Output of a DFT surrogate for possibly hypothetical materials (not calculations):

[ML-r2SCAN] amorphous Mo54Zn30Al16 (remark: a learned potential made the glass): formation energy E_f = 0.1 eV/atom
[ML-r2SCAN] Pt2Si on SiGe(001): interface energy = 0.6 J/m^2
[ML-r2SCAN] CuAlSi2As4 (space group I-4), (112) surface: H adsorption energy (r2SCAN) = -0.5 eV
[ML-HSE06] O12P4Th (space group Pbcn): predicted band gap = 7.4 eV
[ML-r²SCAN+rVV10] cubic MgAu(100)/TiO2(112) [I4_1/amd] interface (remark: this method failed a lab check): work of separation = 1.4 J/m^2
[an ML model of the study of a defect (r²SCAN, against HSE06's band edges)] As3BaMgZn2 (space group C2/m), point defect Ag_i (remark: further charges may be stable): formation energy of the defect with the Fermi level at mid-gap, under growth conditions that favour it = 1.0 eV
[an ML model of the study of adsorption in HSE06+D4 (starting from r²SCAN's structures)] (112) Ga2Ir3Ta surface (space group P4/mmm): H adsorption energy (HSE06+D4) = -1.0 eV
[ML-r²SCAN+rVV10 with HSE06 band edges] Pnna GeAsSe(001) on P63mc AlN(11-20): ΔE_v (GeAsSe relative to AlN) = 0.3 eV
[ML-r²SCAN+D4] (001) As5H4N2Y6 surface (space group C2/m): vacuum work function = 2.2 eV
[ML-r²SCAN with HSE06 band edges] Ir2Si/ZnO(10-10) stack (remark: this method failed a lab check): n-type Schottky barrier height = -0.1 eV
[ML-r²SCAN+rVV10] orthorhombic Ru5Si3(010)/orthorhombic SiSe2(010) interface (remark: this method failed a lab check): work of separation = 1.0 J/m^2
[ML-r²SCAN+rVV10] C12H16CaN12O16Rb2 (space group C2/m): CBM effective mass = 4 m_e